Machine-learning estimates

compound; symmetry; system; functional; remark; result
NbPt4; I4/m, tetragonal; -; ML-r²SCAN; -; intrinsic resistivity at 300 K 36.7 uOhm cm
Al2As3In; I-4m2, tetragonal; -; ML-r²SCAN; -; ion-clamped dielectric constant (r²SCAN) 9.2
monoclinic MgV2O6(001)/hexagonal Nb3Se4(10-10) interface; -; -; ML-r2SCAN+rVV10; this method failed a lab check; ideal work of separation (W_sep) 1.15 J/m^2
PbTi0.25Ge0.75O3/BiAl0.25Sc0.75O3 on La0.5Bi0.5AlO3(001); -; -; an ML model of a dielectric-dependent hybrid with spin–orbit coupling; this method failed a lab check; E_c(BiAl0.25Sc0.75O3) - E_c(PbTi0.25Ge0.75O3) 0.75 eV
Y2Ge2Au2Se3S3; Pmn21; Co on Ge's site; an ML model of the study of a defect (r2SCAN+rVV10, against HSE06's band edges, with one trapped carrier's self-interaction removed); further charges may be stable; energy of formation of the defect with the Fermi energy at the gap centre, in the growth limit that favours it 1.48 eV
Ba3Gd4O9; R-3, rhombohedral; -; ML-r2SCAN+rVV10; -; bulk modulus 111 GPa
Al2O4Os2Ti11; P4_2/mmc, tetragonal; -; ML-r²SCAN; -; formation energy -1.47 eV per atom
AgInMg2Se4; I-42m, tetragonal; N-on-Se substitution (N_Se); ML-DD-RSH-CAM; further charges may be stable; E(-/0) - E_VBM 1.01 eV
LaAuSb; Cm; (100) surface; ML-r²SCAN; -; work function Φ 3.42 eV
Nd3Sm3Ga6Pd4; P1; -; ML-r²SCAN; -; intrinsic resistivity at 300 K 132 uOhm cm
a-Tl7Ge6Sb5Te82; -; -; ML-r2SCAN+D3; a learned potential made the glass; predicted bandgap without tail states 0.90 eV
InxAl1−xAs (x = 0.0625)/AlAs (substrate: InAs0.9375P0.0625(001)); -; -; ML-HSE06 with spin–orbit coupling; this method failed a lab check; E_c(AlAs) - E_c(In0.0625Al0.9375As) -0.03 eV
BiO6Rb3Sb2; P-3m1, trigonal; -; ML-r²SCAN; -; effective mass (holes) 0.46 mₑ
Si1−xGex (x = 0.28125)/AlAs1−xPx (x = 0.75) (substrate: GaAs(001)); -; -; ML-HSE06 with spin–orbit coupling; this method failed a lab check; E_c(AlAs0.25P0.75) - E_c(Si0.71875Ge0.28125) 0.10 eV
BiInSe5W; I-4m2, tetragonal; -; ML-r2SCAN+rVV10; -; predicted E_gap 0.00 eV
Co4Ge2Hf3Si2; Immm, orthorhombic; -; ML-r²SCAN; -; predicted E_gap 0.00 eV